Machine-learning estimates, not calculations

Calculations on a defect pair of a Te-for-O substitution and a B-for-Zr substitution (TeO–BZr) in monoclinic hafnium zirconate (Pc, monoclinic) (alloy in an ordered configuration) with ML-predicted HSE06 yield a complex binding energy (B_Zr′ + Te_O′′ -> (B_Zr-Te_O)′′′, > 0 is attractive) of 2 eV.
With ML-predicted HSE06, we obtain for a defect pair of Mn at an interstitial site and Mn at an interstitial site (Mn_i–Mn_i) in diamond cubic elemental silicon a complex binding energy (neutral defects, > 0 is attractive) of 1.13 eV.
With estimated HSE06, we obtain for In on B's site next to N on B's site in h-BN (P63/mmc) a complex binding energy (neutral defects, > 0 is attractive) of 0.92 eV.
With surrogate HSE06, we obtain for a defect pair of C at an interstitial site and a substitutional Te impurity (C_i–Te_Ge) in diamond-cubic germanium (Fd-3m, cubic) a complex binding energy (neutral defects, > 0 is attractive) of 1.29 eV.
Calculations on a defect pair of a Sc-for-C substitution and a S-for-C substitution (ScC–SC) in 3C-carborundum (F-43m, cubic) with ML-HSE06 yield a complex binding energy (Fermi energy at the valence band edge, > 0 is attractive) of -0.92 eV.
Calculations on a defect pair of a Si-for-La substitution and a Mg-for-La substitution (SiLa–MgLa) in rhombohedral perovskite lanthanum aluminum oxide with ML-predicted HSE06 yield a complex binding energy (Fermi energy at the conduction band edge, > 0 is attractive) of 0.21 eV.
With estimated HSE06, we obtain for a defect pair of an Y-for-Ca substitution and a Sr-for-Ca substitution (YCa–SrCa) in fluorite calcium difluoride a complex binding energy (neutral defects, > 0 is attractive) of 0.13 eV.
Calculations on a defect pair of a B-for-Ti substitution and a B-for-Sr substitution (BTi–BSr) in tetragonal strontium titanium oxide with estimated HSE06 yield a complex binding energy (neutral defects, > 0 is attractive) of 2.81 eV.